Al₃Cu₂Ni [P4/nmm] by ML-DFT-r2SCAN → shear modulus 67 GPa
CdZn2S3 [Cc], O on Zn's site by ML-DFT-HSE06 (remark: further charges may be stable) → charge-state transition level (+/0) referenced to the VBM 0.7 eV
CoFe₅(BO₃)₆ [P1̄], (111̄)-oriented surface by an ML model of the study of adsorption in HSE06 (starting from r2SCAN's structures) → ΔE_ads(H₂O) at the HSE06 level -1.0 eV
K3YbSi2O7 [P63/mcm] by ML-DFT-r2SCAN → static εr 8
CaCuZnSnS₄ [I4̄] by ML-r2SCAN+rVV10 (remark: without LO-TO splitting) → highest Γ-point phonon frequency 315 1/cm
BaTiO3/CaZrO3 on BaSnO3(001) by an ML model of a dielectric-dependent hybrid + spin-orbit coupling (remark: this method failed a lab check) → conduction-band edge of CaZrO₃ above that of BaTiO₃ 2.2 eV
La₃ZrAl₈ [R3m] by ML-DFT-r2SCAN → shear modulus 57 GPa
CdIn₄P₄Se [R3m], neutral missing Cd atom (VCd), at the Cd-rich extreme by ML-r2SCAN+rVV10 → energy of formation 2.9 eV
MgHfZr₂ [P4/mmm], (001)-oriented surface by ML-DFT-r2SCAN → E_vac − EF 3.5 eV
glassy B–Si–La–O (17.3 at.% B, 12 at.% Si, 8.3 at.% La and 62.4 at.% O) by ML-DFT-r2SCAN (remark: a learned potential made the glass) → static k value 8
PrPd6Ni6 [Immm], (001) surface by an ML model of the study of adsorption in HSE06+D4 (starting from r2SCAN's structures) → energy of adsorption of hydrogen from D4-corrected HSE06 -0.8 eV
Ni2ZrO4 [Imma], (110) surface by ML-DFT-r2SCAN → VBM depth below vacuum 4.9 eV
amorphous Ti64Sb36 oxide by ML-DFT-HSE06 (remark: a learned potential made the glass) → predicted bandgap with tail states 3.8 eV
glassy GeSbS (atomic ratio Ge:Sb:S = 20:48:32) by ML-r2SCAN with HSE06's shift (remark: a learned potential made the glass; this method failed a lab check) → predicted Tauc optical gap 0.4 eV
Cu(111) on a V₂C(111) substrate by ML-r2SCAN+rVV10 (remark: this method failed a lab check) → ideal work of separation 3.1 J/m2
Pt₉Au₁₀ [Immm], (001)-oriented surface by ML-DFT-r2SCAN → E_vac − EF 5.4 eV
Pb2SeF2 [I4/mmm] by ML-r2SCAN+rVV10 → E_form -1.8 eV/atom
AgTeSbS₃ [P2₁2₁2₁] by ML-DFT-r2SCAN → hole effective mass 1.4 mₑ
junction between ZnS₀.₃₇₅Se₀.₁₈₇₅Te₀.₄₃₇₅ and In₀.₇₅Al₀.₁₂₅Ga₀.₁₂₅P, strained to GaAs₀.₅P₀.₅ (001) by ML-HSE06 + spin-orbit coupling (remark: this method failed a lab check) → valence-band edge of ZnS₀.₃₇₅Se₀.₁₈₇₅Te₀.₄₃₇₅ above that of In₀.₇₅Al₀.₁₂₅Ga₀.₁₂₅P 0.1 eV
ZrIn₄Te₂SO₁₃ [P4/mmm] by ML-DFT-r2SCAN → static εr 23
ordered Mg₀.₇₅Cd₀.₂₅O [Pmn2₁] by ML-r2SCAN+rVV10 → B0 123 GPa
Ta2Ti3Fe2Ge3O20 [P42nm] by ML-r2SCAN+U → B0 238 GPa
amorphous Hf71Ti19Ta10 oxide by ML-r2SCAN+rVV10 (remark: a learned potential made the glass) → density 8.4 g cm⁻³
Y₂Ge₃Al₄Au [P4̄m2] by ML-DFT-r2SCAN → plasma frequency 4.5 eV
SrP6 [P4/mmm] by ML-DFT-r2SCAN → plasma frequency 2.7 eV
film of Ga₀.₈B₀.₂O₁.₅ on GaAs by ML-r2SCAN with hybrid band edges (remark: a learned potential made the glass; this method failed a lab check) → ΔEc (Ga₀.₈B₀.₂O₁.₅ relative to GaAs) 0.3 eV
Pd2HfO5 [Pm] by ML-DFT-r2SCAN → E_form -1.7 eV/atom
Mn₆Ga₉Co₂Cu [P6₄22] by ML-DFT-r2SCAN → plasma frequency 2.9 eV
full-Heusler Co₂MnAl, paired Co-on-Mn and Mn-on-Co antisites, charge: 0 by ML-DFT-r2SCAN → formation energy of a close antisite pair 0.0 eV
RhAl (rhodium aluminide) [Pnma], (111)-oriented surface by ML-DFT-r2SCAN → surface energy σ 1.8 J/m2
ThFe₄SiP₁₃ [C2] by ML-DFT-HSE06 → predicted electronic band gap 1.2 eV
KNb4Br11 [Pmma], (001) surface, from the bulk band edges by ML-r2SCAN+rVV10 → VBM depth below vacuum 4.7 eV